# Neural-network predictions for materials that may not exist (not simulated directly)

V(110)/AlN(0001)B, coincidence cell 4 | ML-r2SCAN+rVV10 with HSE06 band edges (remark: this method failed a lab check) | electron barrier height 1.65 eV
Fm-3m Au(111) on R-3m RbHoSe2(10-14) | ML-r2SCAN+rVV10 with HSE06 band edges (remark: this method failed a lab check; 4f levels left out) | electron barrier height 1.22 eV
NiAl(111)/SiGe(110) | ML-r2SCAN+rVV10 with HSE06 band edges (remark: this method failed a lab check) | electron barrier height 0.72 eV
In(110)/LiO(11-20) | ML-r2SCAN+rVV10 with HSE06 band edges (remark: this method failed a lab check) | electron barrier height 1.43 eV
TbHg(100)/CdO(100) | ML-r2SCAN+rVV10 with HSE06 band edges (remark: this method failed a lab check; 4f levels left out) | electron barrier height -1.07 eV
HfGe₂(021)/AlSb(100), coincidence cell 2 | ML-r2SCAN+rVV10 with HSE06 band edges (remark: this method failed a lab check) | electron barrier height 1.09 eV
ThNi₂(10-10)/Zr₂N₂S(0001) | ML-r2SCAN+rVV10 with HSE06 band edges (remark: this method failed a lab check) | electron barrier height -0.07 eV
PdGa(110)/KTaO₃(110) | ML-r2SCAN+rVV10 with HSE06 band edges (remark: this method failed a lab check) | electron barrier height -0.10 eV
NbAs(001)/TmOI(001) | ML-r2SCAN+rVV10 with HSE06 band edges (remark: this method failed a lab check; 4f levels left out) | electron barrier height 0.71 eV
Mg(0001)/Ba₂PCl(0001) | ML-r2SCAN+rVV10 with HSE06 band edges (remark: this method failed a lab check) | electron barrier height 0.87 eV
RhSi(100)/Si₂CN₄(100) | ML-r2SCAN+rVV10 with HSE06 band edges (remark: this method failed a lab check) | electron barrier height 3.45 eV
Au(100)/cubic La₂O₃(110) | ML-r2SCAN+rVV10 with HSE06 band edges (remark: this method failed a lab check) | electron barrier height 2.83 eV